Estimates only: a machine-learned model predicted what each named method would give, and no value below is a calculation or measurement. Some random noise has been added.

This section concerns a defect pair of a substitutional hafnium impurity at the zinc site and a sulfur vacancy in zinc-blende ZnS, whose pair binding energy (positive = bound) for neutral defects in estimated DFT-HSE06 is 1.44 eV.
Estimated DFT-r2SCAN segregation energy per dopant atom for tin on the Ge sublattice at the Ge(110) face beneath a layer of Hf (hcp) (remark: an idealized interface): about -0.2 eV.
The estimated DFT-HSE06 number for the binding energy (positive if they attract) (between neutral defects) of the S_O–Cl_i center in rutile germanium(IV) oxide (P4_2/mnm) is 0.2 eV.
The short answer is that the estimated DFT-HSE06 E_bind (energy released on pairing) for neutral pair from neutral constituents for the Cu-Te pair (Cu_C–Te_C) in carbon (No. 227) is about 4.89 eV.
The estimated DFT-HSE06 number for the binding energy Eb for neutral defects (> 0 is attractive) of a pair made of an interstitial lithium atom and a platinum atom occupying a silicon lattice site (Li_{i}–Pt_{Si}) in zinc-blende Si0.5Ge0.5 (ordered arrangement of the alloy atoms) is 1.9 eV.
The binding energy of the added interstitial that estimated DFT-HSE06 assigns to a single In3V defect in diamond-cubic Ge (Fd-3m) after capturing the Ti_i defect (remark: all defects neutral) is about 2.0 eV.
The short answer is that the estimated DFT-HSE06 E_bind (neutral pair from neutral constituents, energy cost of separating the pair) for the vacancy-B pair (V(O)–B(i)) in ferroelectric orthorhombic HfO2 is 1.03 eV.
The interstitial binding energy (relative to the existing neutral cluster and a distant neutral interstitial, positive if bound) that estimated DFT-HSE06 assigns to diamond-cubic Ge (Fd-3m) containing cobalt at an interstitial site attached to a single Se2V defect is 3.0 eV.
For the (Li_i + Br_Sb) complex in zinc-blende gallium antimonide (F-43m, #216), the binding energy (positive if they attract) (between neutral defects) at the estimated DFT-HSE06 level of theory is 0.25 eV.
The entry for the vacancy-centred In2V cluster in silicon-I after capturing the copper interstitial (remark: all defects neutral) records the estimated DFT-HSE06 binding energy of the added interstitial as 2.4 eV.
The estimated DFT-HSE06 prediction for the association energy for neutral pair from neutral constituents (positive means attraction) of Y on Sn's site next to interstitial F in alpha-SnO (P4/nmm) is 1.8 eV.
